Machine-learning estimates, not calculations

According to surrogate HSE06, a vacancy of In next to interstitial O in cubic In2O3 (remark: shallow levels aren't counted) has a ε(-1/-3) − E_V of 2.53 eV.

According to ML-estimated HSE06, substitutional As on the O sublattice diffusing with a O vacancy [-1] in HfO2 [P21/c] (monoclinic) has a kinetic barrier to long-range diffusion of 3.35 eV.

At the ML-estimated HSE06 level, the N_Si-F_i complex in 4H-SiC [P63mc] shows a charge-conserving binding energy for N_Si(0) + F_i(-1) → N_Si–F_i(-1) of 0.84 eV.

According to ML-estimated HSE06, Ti replacing a Ga atom beside Mo on the Ga site in β-Ga2O3 has a binding energy (Fermi level at the conduction band's bottom) of 0.05 eV.

At the ML-estimated HSE06 level, an interstitial Na atom next to Ta on the Sn sublattice in rutile SnO2 [P42/mnm] shows a binding energy (positive if they attract) (between neutral defects) of -0.28 eV.

At the estimated HSE06 level, P substituting for O in the first coordination shell of the Zn-on-Al substitution in rhombohedral LaAlO3 [R-3c] shows a binding energy (positive if they attract) (P_O(+5) + Zn_Al(-1) → P_O–Zn_Al(+4)) of 1.85 eV.

According to ML-estimated HSE06, a complex of a single Sr atom replacing Zr and As at a site normally held by Zr at nearest-neighbour separation in monoclinic ZrO2 [P21/c] (remark: shallow levels aren't counted) has a ε(-1/-3) above the valence band maximum of 3.62 eV.

According to surrogate HSE06, substitutional N on the Si site and Zn at a site normally held by Si side by side in β-Si3N4 has a charge-conserving binding energy for N_Si(+1) + Zn_Si(0) → N_Si–Zn_Si(+1) of 1.51 eV.

At the ML-estimated HSE06 level, interstitial vanadium diffusion in InGaZnO4 [No. 10] (ordered crystalline, q = +3) shows a migration barrier of 1.12 eV.

According to estimated HSE06, Be at a site normally held by C and an interstitial Cu atom side by side in diamond has a fixed-charge binding energy for Be_C(-2) + Cu_i(+1) → Be_C–Cu_i(-1) of 3.87 eV.

According to surrogate HSE06, a complex of a C_Al substitution and interstitial N in alpha-Al2O3 [R-3c] has a binding energy associated with C_Al(+1) + N_i(+2) → C_Al–N_i(+3) of 1.47 eV.

At the ML-predicted HSE06 level, a nearest-neighbor pair of interstitial K and Ag on the Sc site in bixbyite Sc2O3 shows a binding energy (Fermi level at mid-gap) of 1.06 eV.

At the ML-HSE06 level, a complex of carbon substituting for boron and antimony substituting for boron in bulk hexagonal BN shows an energy released by the reaction C_B(+1) + Sb_B(0) → C_B–Sb_B(+1) of 0.81 eV.

At the ML-HSE06 level, the 1NN complex of the Te-on-O substitution with Li substituting for Hf in HfZrO4 [Pc] (an ordered alloy) (remark: shallow levels aren't counted) shows an energy of the -1/-3 transition below the conduction band bottom of 2.72 eV.

At the ML-estimated HSE06 hybrid DFT level, a complex of a vanadium interstitial defect and substitutional In in diamond-cubic Ge (remark: shallow levels aren't counted) shows a charge-state transition level (0/+1) referenced to the VBM of 0.55 eV.

According to ML-HSE06, Al in place of one Ti atom next to substitutional La on the Ti sublattice in anatase TiO2 [I41/amd] (remark: shallow levels aren't counted) has a -1/-2 charge-state transition energy above the VBM of 1.35 eV.

At the surrogate HSE06 level, Ga occupying one Al site and one Cl atom in place of a host N atom side by side in wurtzite AlN [P63mc] (remark: shallow levels aren't counted) shows a ε(+2/0) referenced to the valence band edge of 4.51 eV.

According to ML-estimated HSE06, the nearest-neighbour pair of Sr on the Si sublattice and Y substituting for Si in alpha-quartz SiO2 (remark: shallow levels aren't counted) has a transition level above valence band (-1/-2) of 3.82 eV.

At the estimated HSE06 level, the 1NN complex of interstitial Mn with the Zn-on-Si substitution in Si2N2O [Cmc21] (remark: shallow levels aren't counted) shows a +1/0 thermodynamic level below the CBM of 4.89 eV.

At the estimated r2SCAN level, vacancy-assisted Cr on Si sites (with V_Si) in the +2 charge state in silicon shows a migration barrier of 1.71 eV.